Approximate values from a learned model for possibly hypothetical materials (not first-principles results)

Within ML-r2SCAN meta-GGA, Nb$_{2}$O$_{3}$(SO$_{4}$)$_{2}$ (space group R32) is found to have an effective mass of a hole (m*$_{h}$) of 7.3 m₀.

Within ML-r2SCAN+U, Ni$_{5}$O$_{4}$(TaO$_{4}$)$_{2}$ (space group Imm2) is found to have an effective mass of a hole (m*$_{h}$) of 4.7 m₀.

Within ML-r2SCAN meta-GGA, Mo$_{2}$B on a GaP(001) substrate is found to have an interface energy of 1.32 J/m^2.

The (011) surface of ScPSe2S2 (space group P-1) was studied in ML-r2SCAN+rVV10, where its surface energy σ equals 0.21 J/m^2.

Substitutional nitrogen on the tellurium site (N$_\text{Te}$) in YCuTeS (space group P2$_{1}$/c) was studied in ML-HSE06 hybrid DFT (remark: further charges may be stable), where its charge-state transition level (0/-1) referenced to the VBM equals 0.00 eV.

Within ML-r2SCAN+rVV10 with HSE06 band edges, hexagonal Mo$_{2}$GaC(0001) on a rhombohedral KNdS$_{2}$(10$\bar{1}$4) substrate (remark: this method failed a lab check; 4f levels left out) is found to have a barrier height Φ$_{Bn}$ of 0.36 eV.

Within ML-r2SCAN meta-GGA, Ga3O4 (space group R3m) (at 300 K) is found to have a lattice thermal conductivity κ$_{l}$ in the absence of isotopic disorder of 5.3 W/mK.

Within ML-HSE06 hybrid DFT, MnIn$_{2}$O$_{4}$ (space group Imma) is found to have a predicted band gap E$_{g}$ of 0.82 eV.

Substitutional gold on the magnesium site (Au$_\text{Mg}$) in chalcopyrite MgGeP$_{2}$ (in the growth that favours it most) was studied in ML-r2SCAN with HSE06 band edges (remark: further charges may be stable), where its formation energy for E$_{F}$ in the middle of the band gap equals 1.07 eV.

Within ML-r2SCAN+rVV10, RbNa2PO4 (space group I-42m) is found to have a CBM effective mass of 0.47 m₀.

Within ML-r2SCAN+rVV10 with HSE06 band edges, a hexagonal MoSe$_{2}$(0001)/cubic GaAs(110) stack is found to have a hole barrier from MoSe$_{2}$ into GaAs of -0.13 eV.

Within ML-r2SCAN meta-GGA, amorphous Si39Ta31Y30 oxynitride with 25% N (remark: a learned potential made the glass) is found to have a per-atom formation energy of -2.67 eV per atom.